Estimated by a model fitted to DFT

compound  space group  case  theory  remark  result
sapphire (Al2O3)  -  C_O-v_Al  estimated HSE06  -  E_bind (C_O²⁻ + v_Al³⁻ ⇌ (C_O-v_Al)⁵⁻, energy released on pairing) -1.54 eV
cubic Y2O3  -  Ga_O-Si_Y  surrogate HSE06  shallow levels aren't counted  donor ionization energy (+/0) 2.41 eV
monoclinic ZrO2  #14  Si_O-Be_i  estimated HSE06  shallow levels aren't counted  (0/2-) defect level above the top of the valence band 4.85 eV
rutile SnO2  P42/mnm  Ga on Sn's site next to Na on Sn's site  ML-predicted HSE06  -  E_bind (Ga_Sn⁰ + Na_Sn⁰ ⇌ (Ga_Sn-Na_Sn)⁰, energy released on pairing) 1.35 eV